Estimates from a network trained on simulations for real and hypothetical materials (not first-principles results).

With ML-r2SCAN, we obtain for trigonal barium tin oxide Ba9Sn3O2 (space group P-3m1, no. 164) a formation energy from the elements of -1.29 eV per atom.
With ML-r2SCAN with HSE06 band edges, we obtain for the AuIn2/AlAs(001) contact (remark: this method failed a lab check) an n-type Schottky barrier height of 1.08 eV.
With ML-r2SCAN+rVV10 with HSE06 band edges, we obtain for Pt(111)/rutile-type SnO2(110) an n-type Schottky barrier height of 0.34 eV.
Calculations on the Mg0.8125Zn0.1875S/MgS heterojunction grown on In0.75Ga0.25As0.0625P0.9375(001) with ML-HSE06+SOC (remark: this method failed a lab check) yield a band offset CBM(MgS) − CBM(Zn0.1875Mg0.8125S) of 0.15 eV.
With ML-r2SCAN+rVV10, we obtain for rhombohedral thallium terbium oxide TlTbO2 (space group R-3, no. 148) a hole effective mass of 0.76 m0.
Calculations on the Rh2Sb/O-terminated diamond(111) contact with ML-r2SCAN yield a γ_int of -1.46 J m⁻².
Calculations on TiAl(101)/SiO2(001) (α-cristobalite type) with ML-r2SCAN+rVV10 with HSE06 band edges yield an n-type Schottky barrier height of 2.76 eV.
Calculations on tetragonal ZnSiAs2(100) covered by body-centered tetragonal In(001) with ML-r2SCAN+rVV10 with HSE06 band edges (remark: this method failed a lab check) yield an n-type Schottky barrier height of 1.13 eV.
With ML-PBEsol, we obtain for the (0001) face of trigonal hafnium zirconium tungsten carbide HfZrWC3 (space group P3m1, no. 156) a surface formation energy of 3.52 J m⁻².
With an ML model of a learned potential, we obtain for glassy Te-S-Sb-As (31 at.% S, 14 at.% Sb and 5 at.% As, balance Te) a density of 4.96 g/cc.
With ML-r2SCAN+rVV10, we obtain for the (111) surface of Sc2O3 (space group Ia-3) a surface formation energy of 1.31 J m⁻².
Calculations on the (211) face of cubic Hf6InAl intermetallic (space group Pm-3, no. 200) with ML-r2SCAN yield a work function Φ of 3.76 eV.